These calculated values have been blurred a little, so none is exact

formula & space group & system & functional & remark & result \\
\hline
alpha-quartz SiO2 & P3221 & As on Si's site next to interstitial F & approximate DFT-HSE06 & the host may rearrange around As_Si–F_i(-2) & (2−/0) thermodynamic transition level below the conduction band edge 2.45 eV \\
α-Al$_2$O$_3$ & - & defect pair of an O interstitial and an interstitial H atom ($\mathrm{O_{i}}$–$\mathrm{H_{i}}$) & approximate DFT-HSE06 & - & pairing energy for neutral defects (positive means attraction) 2.92 eV \\
zincblende InP & - & defect pair of C at the P position and Be at the In position ($\mathrm{C_{P}}$–$\mathrm{Be_{In}}$) & approximate DFT-HSE06 & Be_In–C_P(+3) has rearranged away from the named sites & (1−/3+) thermodynamic transition level above the valence band edge 0.13 eV \\
YOF & No. 166 & migration of the Ca interstitial, rhombohedral, +2 charge state & approximate DFT-r2SCAN & In r2SCAN the search met a form with two or more host atoms on other elements' sites, 2.2 eV under the path's top & 3D migration barrier 3.94 eV \\